We used a machine-learned model to estimate what the named method would give for every value below; these are not calculations or measurements. Some random noise has been added.

Property: neutral-state binding energy; system: the Al vacancy adjacent to one In atom in place of a host Al atom in rhombohedral LaAlO3; ML-predicted HSE06 value: 0.3 eV.
For the Fe_i defect with Cl at an interstitial site as its nearest neighbour in ZnTe (F-43m) (remark: all defects neutral), the ML-predicted HSE06 pairwise binding energy is 2.2 eV.
System: La at a site normally held by Ti paired with an extra Hf atom between lattice sites at nearest-neighbour distance in anatase TiO2; functional: ML-predicted HSE06; pair binding energy (energy of the isolated neutral defects minus that of the neutral pair): about 4.2 eV.
With exchange and correlation described by ML-predicted HSE06, the pair stabilization energy (energy saved by combining two neutral defects into a neutral complex) for the defect formed when a vacant La site captures an extra Ti atom between lattice sites in LaAlO3 is about 10.3 eV.
What does ML-predicted HSE06 give for the defect-pair binding energy (all species neutral, positive for attraction) of interstitial Nb next to Mn occupying one Cu site in cuprite Cu2O? 1.74 eV.
The ML-predicted HSE06 prediction for the binding energy (energy released when two neutral defects form a neutral pair) of a defect pair in SiO2 with the Ge_Si substitutional defect next to B at a site normally held by Si is about 1.3 eV.
The predicted pair binding energy (energy of the isolated neutral defects minus that of the neutral pair) for Na at an interstitial site directly beside Zn at an interstitial site in SiO2, using ML-predicted HSE06, is 0.8 eV.
The table lists the ML-predicted HSE06 association energy (energy released on pairing, with all species neutral) for substitutional Be on the Mg site directly beside one Li atom in an interstitial position in MgO as 2.96 eV.
For a complex of a vacancy on the Te sublattice and Pd occupying one Te site at nearest-neighbour separation in monolayer MoTe2, the neutral complex binding energy at the ML-predicted HSE06 level of theory is about -0.1 eV.
At the ML-predicted HSE06 level, the complex binding energy (sum of the two neutral formation energies minus that of the neutral pair) for the first-neighbour pair formed by the Mn-on-Zn substitution and a single Li atom replacing Zn in ZnTe (F-43m) is about 2.6 eV.
When the nearest-neighbour pair of H substituting for O and one Al atom in an interstitial position in CeO2 is treated with ML-predicted HSE06, the neutral binding energy (referenced to the two isolated neutral defects, positive if pairing is favoured) is 2.3 eV.
Next is the Fe_i defect adjacent to the Re-on-Si substitution in α-quartz SiO2 (remark: all defects neutral), where ML-predicted HSE06 puts the defect-pair binding energy at 5.3 eV.
The pair stabilization energy (energy saved by combining two neutral defects into a neutral complex) that ML-predicted HSE06 assigns to the Na_i defect adjacent to the Pd_Si substitutional defect in β-Si3N4 is 5.3 eV.
The short answer is that the ML-predicted HSE06 pairwise binding energy for a defect pair in TiO2 (I41/amd) with W substituting for Ti next to an interstitial Au atom (remark: all defects neutral) is 0.2 eV.
[ML-predicted HSE06] The defect-pair binding energy for ZnS (F-43m) with the P_Zn substitutional defect sitting right next to one Nb atom in an interstitial position (remark: all defects neutral) is 4.3 eV.
ML-predicted HSE06 pair binding energy (energy of the isolated neutral defects minus that of the neutral pair) for the Fe_i defect and the Ga-on-Ti substitution in adjacent positions in the anatase TiO2 lattice: 3.6 eV.
The ML-predicted HSE06 number for the neutral complex binding energy of a single Zn interstitial adjacent to one W atom in place of a host In atom in bixbyite In2O3 is -1.4 eV.
